Rough figures, taken from calculations and perturbed at random

C-type Y2O3, Si–O defect pair (Si_{Y}–O_{i}) / approximate HSE06 hybrid DFT / (1−/3−) charge transition level above the VBM 5.35 eV
4H-SiC, Be–Mg defect pair (Be_{Si}–Mg_{Si}) / approximate HSE06 hybrid DFT (remark: at or just beyond a band edge in HSE06) / (1+/0) charge transition level above the VBM -0.46 eV
rutile GeO2 [P42/mnm], Al on Ge's site next to a vacancy of O / approximate HSE06 hybrid DFT / association energy (energy released on pairing) for Al_{Ge}′ + V_{O}^× -> (Al_{Ge}–V_{O})′ 0.11 eV
baddeleyite (ZrO2), Mg–Ta defect pair (Mg_{Zr}–Ta_{Zr}) / approximate HSE06 hybrid DFT (remark: the host may rearrange around Mg_Zr–Ta_Zr(+1)) / (1+/1−) charge transition level above the VBM 0.59 eV
beta-Ga2O3 [No. 12], Fe–Hf defect pair (Fe_{Ga}–Hf_{Ga}) / approximate HSE06 hybrid DFT / association energy (energy released on pairing) for Fe_{Ga}^× + Hf_{Ga}^• -> (Fe_{Ga}–Hf_{Ga})^• -0.13 eV
zinc-blende InP [F-43m], interstitial H next to interstitial H / approximate HSE06 hybrid DFT / association energy (energy released on pairing) for H_{i}^• + H_{i}^• -> (H_{i}–H_{i})^•• -0.27 eV
o-HfO2 [No. 29], Y-on-Hf substitution (Y_{Hf}) / approximate HSE06 hybrid DFT / acceptor ionization energy (0/1−) 0.66 eV
ordered zinc-blende SiGe [No. 216], Cu_{i} diffusion, 1+ charge state / approximate HSE06 hybrid DFT (remark: The lowest form's or the saddle's largest moves, in the smaller cell and then in HSE06, add up to over 0.8 Å, so HSE06's value is less sure) / migration barrier in all three dimensions 0.32 eV